These calculated values have been blurred a little, so none is exact.

Our approximate HSE06 hybrid DFT estimate of the impurity energy in bulk germanium relative to bulk silicon for substitutional Te on Ge or Si sites at the Ge/Si(001) interface (1.69×10¹⁴ cm⁻²) is 0.20 eV.
The short answer is that the approximate r²SCAN+rVV10 with HSE06 band edges CBO (SnNb2O6 relative to Ga2O3) for C2/c SnNb2O6(100) on R-3c Ga2O3(01-12) is about 0.22 eV.
This section concerns the second structural variant of the Σ9(114) boundary in cobalt with one carbon atom in interstice 1 and another in interstice 3, whose segregation energy per defect in approximate LDA (VASP) is about -0.01 eV.
Based on approximate r2SCAN meta-GGA, the metastable (+3/+2) level relative to the valence band maximum for Cl on O's site next to Sc on Zr's site in monoclinic ZrO2 (P21/c) is estimated at -0.4 eV.
The predicted dopant segregation energy referenced to the bulk for P for Si in plane 4 (site 2, with 4 Si as neighbours) at a contact of amorphous Co0.50Si0.50 on Si, sample 1, using approximate r²SCAN (Ansatz, on VASP's structure), is about -0.29 eV.
At the approximate r²SCAN+rVV10 with HSE06 band edges level, the VBO (HfSeS relative to Mo0.5W0.5Te2) for the MoxW1−xTe2 (x = 0.5)/HfSeS vdW heterojunction (remark: this method failed a lab check: barrier for holes) is about -1.22 eV.
Here the migration barrier along [1 -1 0] for diffusion of germanium-site indium via germanium vacancies in rutile GeO2 (q = -5) (remark: The guest and the vacancy have formal charges of one sign, so they may repel, and be kept together only by the definition) is given by approximate r2SCAN meta-GGA as 2.86 eV.
At the approximate HSE06 hybrid DFT level, the pair binding energy for C_{O}^{-2} + C_{O}^{-2} → (C_{O}-C_{O})^{-4} (positive = bound) for a pair made of carbon on the oxygen site and carbon on the oxygen site (C_{O}–C_{O}) in o-HfO2 (Pca21) (remark: a level of C_O–C_O may be missing) is -0.92 eV.
With exchange and correlation described by approximate HSE06 hybrid DFT, the pair binding energy for neutral defects (positive = bound) for a pair made of substitutional phosphorus and substitutional magnesium (P_{C}–Mg_{C}) in diamond (C) is about 4.40 eV.
